| formula | space group | system | functional | result |
|---|---|---|---|---|
| (021) orthorhombic Al<sub>3</sub>Ir surface | #63 | - | ML-RPBE | adsorption energy of CO by RPBE -0.79 eV |
| TmMgIr6 | P4/mmm | (201) surface | an ML model of the study of adsorption in HSE06+D4 (starting from r²SCAN+rVV10's structures) | adsorption energy of O by HSE06+D4 -0.51 eV |
| FeAuTa | Cmcm | (010) surface | an ML model of the study of adsorption in HSE06+D4 (starting from r²SCAN's structures) | adsorption energy of OH by HSE06+D4 0.66 eV |
| (100) orthorhombic La<sub>4</sub>Ga<sub>2</sub>Si<sub>2</sub>Pt surface | #29 | - | ML-RPBE | adsorption energy of CO by RPBE -1.44 eV |
| Li2Rh3Al5 | I4/m | (100) surface | ML-r2SCAN meta-GGA | adsorption energy of Cl by r2SCAN -2.13 eV |
| NiPt3 | Pmmn | (001) surface | an ML model of the study of adsorption in HSE06+D4 (starting from r²SCAN's structures) | adsorption energy of H2O by HSE06+D4 -0.68 eV |
| (10-1) monoclinic Ga<sub>2</sub>InBa<sub>8</sub> surface | #12 | - | an ML model of the study of adsorption in HSE06+D4 (starting from r²SCAN's structures) | adsorption energy of N by HSE06+D4 -1.09 eV |
| (101) tetragonal Y<sub>2</sub>TeO<sub>6</sub> surface | #136 | - | an ML model of the study of adsorption in HSE06 (starting from r²SCAN's structures) | adsorption energy of OH by HSE06 1.33 eV |
| Ni3Zr2Sn | Pmma | (112) surface | ML-RPBE | adsorption energy of Cl by RPBE -2.08 eV |
| (100) cubic Cu<sub>7</sub>Si surface | #225 | - | ML-r2SCAN meta-GGA | adsorption energy of H2O by r2SCAN -0.46 eV |
| C15H18O2S | P21 | (10-2) surface | ML-r2SCAN meta-GGA | adsorption energy of O by r2SCAN 2.07 eV |
| Cr7B4C4 | Immm | (001) surface | ML-r2SCAN meta-GGA | adsorption energy of F by r2SCAN -0.76 eV |
| (114) tetragonal Pt<sub>4</sub>Ga<sub>2</sub>As<sub>2</sub>P surface | #119 | - | ML-RPBE | adsorption energy of H by RPBE -0.23 eV |
| (01-12) trigonal V<sub>4</sub>Fe<sub>3</sub>Mn<sub>2</sub> surface | #164 | - | ML-r2SCAN meta-GGA | adsorption energy of H by r2SCAN -0.92 eV |
| (111) orthorhombic V<sub>2</sub>TiCrN<sub>4</sub> surface | #25 | - | an ML model of the study of adsorption in HSE06 (starting from r²SCAN's structures) | adsorption energy of S by HSE06 -2.14 eV |
| (110) tetragonal ordered Mg<sub>0.5</sub>Zn<sub>0.5</sub>Te surface | #122 | - | an ML model of the study of adsorption in HSE06+D4 (starting from r²SCAN+rVV10's structures) | adsorption energy of O by HSE06+D4 1.08 eV |
| (301) orthorhombic Pb<sub>2</sub>CdZr<sub>6</sub>Y<sub>3</sub>N<sub>3</sub> surface | #74 | - | ML-r2SCAN meta-GGA | adsorption energy of H by r2SCAN -1.25 eV |
| Nd4Rh9Si5 | R-3m | (0001) surface | ML-r2SCAN meta-GGA | adsorption energy of S by r2SCAN -2.71 eV |
| (101) tetragonal AlGaAg surface | #107 | - | an ML model of the study of adsorption in HSE06+D4 (starting from r²SCAN's structures) | adsorption energy of H by HSE06+D4 -0.01 eV |
| (221) orthorhombic Al<sub>3</sub>Mn<sub>5</sub> surface | #65 | - | ML-RPBE | adsorption energy of H by RPBE -0.67 eV |
| (301) tetragonal Ti<sub>2</sub>Au<sub>6</sub>Cu surface | #136 | - | ML-RPBE | adsorption energy of O by RPBE -0.98 eV |
| (10-17) rhombohedral Zn<sub>17</sub>Cu<sub>2</sub> surface | #166 | - | ML-RPBE | adsorption energy of H by RPBE 0.20 eV |
| (11-21) trigonal Ti<sub>5</sub>GeSbP surface | #150 | - | ML-RPBE | adsorption energy of CH3 by RPBE -0.22 eV |
| (71-2) monoclinic Pt<sub>3</sub>CaSi<sub>2</sub> surface | #12 | - | ML-RPBE | adsorption energy of O by RPBE -0.87 eV |
| (103) tetragonal WPt<sub>2</sub>ErSi surface | #129 | - | ML-r2SCAN meta-GGA | adsorption energy of H by r2SCAN -0.94 eV |
| TcN2 | Pnnm | (101) surface | ML-RPBE | adsorption energy of CO by RPBE -1.12 eV |
| Mg3InTe4 | R-3m | (10-11) surface | ML-r2SCAN meta-GGA | adsorption energy of H by r2SCAN 0.06 eV |
| BaAuSe2 | P4mm | (102) surface | ML-RPBE | adsorption energy of N by RPBE 2.07 eV |
| (0001) rhombohedral Sn<sub>2</sub>Mn<sub>4</sub>Cu<sub>3</sub>Ni<sub>8</sub>Si<sub>2</sub> surface | #166 | - | an ML model of the study of adsorption in HSE06 (starting from r²SCAN+rVV10's structures) | adsorption energy of O by HSE06 0.71 eV |
| CeSi2P2 | I4/mmm | (103) surface | ML-RPBE | adsorption energy of O by RPBE -1.22 eV |
| (101) orthorhombic CuNiHf surface | #62 | - | ML-RPBE | adsorption energy of C by RPBE 1.74 eV |
| (11-20) hexagonal GaNiPu surface | #189 | - | ML-RPBE | adsorption energy of H by RPBE -0.53 eV |